Estimates, from a fitted model

# ML-estimated band gap [eV]
Ca$_{2}$NiMoO$_{6}$ = 1.96
MnS$_{0.16}$Se$_{1.84}$O$_{6}$ = 3.07
LaBe$_{3}$As$_{3}$ = 0.31
BiIr0.04Sb0.96O4 = 2.82
NdAgSe$_{2}$ = 1.65
Na2SiSe3 = 2.84
GaIrS$_{2.91}$O$_{0.09}$ [Pnma] = 1.64
Cu2CdSnSeS3 = 1.33